Surrogate-model predictions

cubic PtSn2 (110)/face-centered cubic lead (100)
functional: ML-estimated r²SCAN+rVV10
interfacial work of separation: 1.01 J m-2

full-Heusler Co2FeSi (111)/rhombohedral RbSmO2 (10-14)
functional: ML-estimated r²SCAN+rVV10
remark: this method failed a lab check: work of separation
interfacial work of separation: 1.35 J m-2

I4/mmm Y2BiO2(001) on P4/nmm CaHI(001)
functional: ML-estimated r²SCAN+rVV10
remark: this method failed a lab check: work of separation
interfacial work of separation: 0.73 J m-2

cubic NiMnSb (100)/zircon-type zirconium silicate (110)
functional: ML-estimated r²SCAN+rVV10
remark: this method failed a lab check: work of separation
interfacial work of separation: 1.14 J m-2

orthorhombic dimolybdenum carbide (010)/tetragonal pentamolybdenum trisilicide (101)
functional: ML-estimated r²SCAN+rVV10
interfacial work of separation: 5.04 J m-2

cubic YIr2 (100)/bct indium (001)
functional: ML-estimated r²SCAN+rVV10
interfacial work of separation: 2.65 J m-2

Au(111) on Sb2O3(100) (valentinite structure)
functional: ML-estimated r²SCAN+rVV10
remark: this method failed a lab check: a work of adhesion's change between two substrates
interfacial work of separation: 0.57 J m-2

hexagonal niobium diboride (10-11)/tetragonal CuAu (101)
functional: ML-estimated r²SCAN+rVV10
interfacial work of separation: 2.53 J m-2

hexagonal LiPd (10-10)/bct indium (101)
functional: ML-estimated r²SCAN+rVV10
interfacial work of separation: 2.55 J m-2

cubic SrHg (110)/rock-salt niobium nitride (100)
functional: ML-estimated r²SCAN+rVV10
interfacial work of separation: 1.29 J m-2

AlB2-type ytterbium disilicide (10-11)/rhombohedral antimony telluride (0001)
functional: ML-estimated r²SCAN+rVV10
remark: this method failed a lab check: work of separation
interfacial work of separation: 0.61 J m-2

orthorhombic vanadium monoboride (010)/cubic lithium sulfide (110)
functional: ML-estimated r²SCAN+rVV10
remark: this method failed a lab check: work of separation
interfacial work of separation: 1.4 J m-2

Cu3Au-type HfIr3 (100)/CsCl-type TbMg (100)
functional: ML-estimated r²SCAN+rVV10
interfacial work of separation: 4.93 J m-2

cubic niobium carbide (100)/tetragonal niobium phosphide (101)
functional: ML-estimated r²SCAN+rVV10
interfacial work of separation: 2.16 J m-2

aluminum (001) on Hf-terminated strontium hafnate (010) (orthorhombic perovskite type)
functional: ML-estimated r²SCAN+rVV10
remark: this method failed a lab check: a work of adhesion's change between two substrates
interfacial work of separation: 1.21 J m-2

body-centered cubic niobium (100)/cubic ruthenium monosilicide (110)
functional: ML-estimated r²SCAN+rVV10
remark: this method failed a lab check: work of separation
interfacial work of separation: 4.77 J m-2

orthorhombic YGe (001)/hexagonal nickel arsenide (10-10)
functional: ML-estimated r²SCAN+rVV10
interfacial work of separation: 1.82 J m-2

Fm-3m LaH2(110) on R-3m PdCoO2(01-12)
functional: ML-estimated r²SCAN+rVV10
interfacial work of separation: 2.08 J m-2

cubic Laves phase MgCu2 (100)/hexagonal YGa2 (0001)
functional: ML-estimated r²SCAN+rVV10
interfacial work of separation: 2.36 J m-2

fcc copper (111)/cubic Sr3SnO (100)
functional: ML-estimated r²SCAN+rVV10
interfacial work of separation: 1.79 J m-2

face-centered cubic platinum (111)/tetragonal tantalum phosphide (101)
functional: ML-estimated r²SCAN+rVV10
interfacial work of separation: 4.45 J m-2

tantalum nitride (10-10) [P-6m2]/orthorhombic ruthenium diarsenide (101)
functional: ML-estimated r²SCAN+rVV10
remark: this method failed a lab check: work of separation
interfacial work of separation: 1.36 J m-2

hexagonal molybdenum monocarbide (10-10)/orthorhombic iron diselenide (010)
functional: ML-estimated r²SCAN+rVV10
remark: this method failed a lab check: work of separation
interfacial work of separation: 1.45 J m-2

aluminum (111) on BaO-terminated barium stannate (001) (cubic perovskite type)
functional: ML-estimated r²SCAN+rVV10
remark: this method failed a lab check: a work of adhesion's change between two substrates
interfacial work of separation: 1.07 J m-2

P6222 NbGe2(10-10) on P21/c Ba3P14(010)
functional: ML-estimated r²SCAN+rVV10
remark: this method failed a lab check: work of separation
interfacial work of separation: 1.29 J m-2

tetragonal diiron boride (001)/titanium disilicide (010) [Cmcm]
functional: ML-estimated r²SCAN+rVV10
interfacial work of separation: 4.95 J m-2

β-Co (110)/rhombohedral sodium lutetium sulfide (0001)
functional: ML-estimated r²SCAN+rVV10
remark: this method failed a lab check: work of separation
interfacial work of separation: 0.4 J m-2

hexagonal Ti2InN (0001)/rhombohedral La4Ti3O12 (0001)
functional: ML-estimated r²SCAN+rVV10
remark: this method failed a lab check: work of separation
interfacial work of separation: 1.93 J m-2

face-centered cubic rhodium (110)/tetragonal titanium diantimonide (101)
functional: ML-estimated r²SCAN+rVV10
interfacial work of separation: 3.84 J m-2

cubic Laves phase YRh2 (111)/tetragonal NbPd3 (001)
functional: ML-estimated r²SCAN+rVV10
interfacial work of separation: 3.87 J m-2

cubic calcium selenide (100)/rhombohedral aluminum carbide (0001)
functional: ML-estimated r²SCAN+rVV10
interfacial work of separation: 0.52 J m-2

tetragonal barium titanate (210)/rhombohedral SrZrN2 (10-14)
functional: ML-estimated r²SCAN+rVV10
interfacial work of separation: 1.57 J m-2